# Approximate values from a learned model for materials that may not exist (not first-principles results)

(001) CaFe2AsN surface (Cmcm) / ML-DFT (PBEsol) / surface energy: 1.62 J m⁻²